ML-r2SCAN+rVV10 predicts that Li2SeO4 [P21/c] has a density ρ of 3.05 g/cm³.
ML-r2SCAN+rVV10 gives Ta2B(001) [I4/mcm] on top of ZnCr2O4(110) [Fd-3m] an interfacial dipole of 0.25 eV.
ML-r²SCAN gives monoclinic Ca8Mg2Cu [C2/m] a ρ × λ (best axis) of 17.8 ×10⁻¹⁶ Ω m².
ML-PBEsol+U gives rhombohedral In3MoO6 [R3] a maximum g33 over all directions of 22 mV m/N.
ML-r²SCAN predicts that tetragonal TiPd5Te [P4/mmm] has a universal elastic anisotropy (AU) of 0.76.
ML-r²SCAN gives orthorhombic Co2CuAg3Sb2 [Pmm2] a zero-point energy (ZPE) of 22.9 meV per atom.
ML-r²SCAN gives rhombohedral Ba5Zn4In [R3m] a R at λ = 633 nm of 58.8 %.
ML-r2SCAN+rVV10 gives Pt(111) [Fm-3m] on top of Ni3B(010) [Pnma] a CPD of 1.09 eV.